Estimates, from a fitted model

In barium vanadium bismuth sulfide (Ba₃V₃BiS₁₂) the ML-estimated E_g is 1.84 eV at room temperature.
In calcium praseodymium sulfide (CaPr₂S₄) the ML-estimated E_g is 2.58 eV at room temperature.
In Ge₀.₄Al₀.₆O₂ the ML-estimated E_g is 5.99 eV at room temperature.
In Sr₂CuTe₀.₄₅O₂.₅₅ the ML-estimated E_g is 1.81 eV at room temperature.